Estimated by a model fitted to DFT

crystal & functional & remark & work of separation [J/m²] \\
\hline
ZrW$_{2}$ (110) grown on Ra (110) & ML-estimated r2SCAN+rVV10 & - & 1.9 \\
CuAl$_{2}$ (110) grown on Au (100) & ML-estimated r2SCAN+rVV10 & - & 2.9 \\
NdSe (100) grown on ZnSe (100) & ML-estimated r2SCAN+rVV10 & this method failed a lab check: work of separation & 0.9 \\
DyH$_{2}$ (111) grown on BaTiSi$_{3}$O$_{9}$ (0001) & ML-estimated r2SCAN+rVV10 & this method failed a lab check: work of separation & 1.8 \\
Co$_{2}$MnGa (111) grown on Mo$_{3}$Ga (100) & ML-estimated r2SCAN+rVV10 & - & 5.1 \\
Ni$_{3}$Sn$_{4}$ (20$\bar{1}$) grown on AlInP$_{2}$ (100) [zincblende (110)] & ML-estimated r2SCAN+rVV10 & this method failed a lab check: work of separation & 1.4 \\
hexagonal La (0001) grown on SrCaSi (101) & ML-estimated r2SCAN+rVV10 & this method failed a lab check: work of separation & 1.4 \\
Zr$_{5}$Ge$_{3}$ (10$\bar{1}$0) grown on BaWO$_{4}$ (001) & ML-estimated r2SCAN+rVV10 & this method failed a lab check: work of separation & 1.4 \\
WB$_{2}$ (0001) grown on cubic La (100) & ML-estimated r2SCAN+rVV10 & - & 3.5 \\
P63/mmc Ho(0001) on P-6m2 WC(11-20) & ML-estimated r2SCAN+rVV10 & - & 3.9 \\
FePd (101) grown on Y$_{2}$C (0001) & ML-estimated r2SCAN+rVV10 & - & 3.2 \\
Ag (100) grown on CoCr$_{2}$O$_{4}$ (110) & ML-estimated r2SCAN+rVV10 & this method failed a lab check: work of separation & 1.3 \\